Predictions of a model fitted to DFT (not simulated directly):

[ML-r²SCAN] Th2Pt4BiGa3 (P-4m2): resistivity times mean free path = 16.2 ×10⁻¹⁶ Ω m²
[ML-r2SCAN with spin–orbit coupling] Li4UO5 (I4/m): conduction spin splitting = 0.0 meV
[ML-r²SCAN] Mg2MnAu3Sb3 (P21/c): cohesive energy = 3.04 eV/atom
[ML-r2SCAN+rVV10] MgCdTe2 (Pmn21): vibrational free energy (298 K) = -53 meV/atom
[ML-r2SCAN with HSE06's shift] amorphous Al70Si26Zr4 oxynitride with 46% N (remark: a learned potential made the glass; this method failed a lab check): refractive index at 633 nm = 1.885
[ML-r²SCAN] CaGa2Sn3BiPtPb (P4mm): width of hyperbolic range = 0.000 eV
[ML-r²SCAN] PdPtZn (Pm): unscreened plasma energy of free electrons = 6.08 eV
[ML-r²SCAN] V2Au6Ga (P-1): interband ε2 (0.5 eV) = 64
[ML-r2SCAN+rVV10 with HSE06 band edges] P63/mmc AgCoO2(0001) covered by P4132 Ta3Al2C(110) (remark: this method failed a lab check): hole barrier = 1.60 eV
[ML-r2SCAN+rVV10] C13H14INO4 (C2): hole density of states mass = 10.4 m_e
[ML-r²SCAN] LiPd2H4 (Fd-3m): vibrational free energy (298 K) = 92 meV/atom
[ML-r²SCAN] ScRhCu2 (P21/m): interband ε2 (5 eV) = 8.44